| Compound | Space group | Theory | High-frequency relative permittivity |
|---|---|---|---|
| tetragonal Rb$_2$SrF$_4$ | I4/mmm | ML-HSE06 | 1.91 |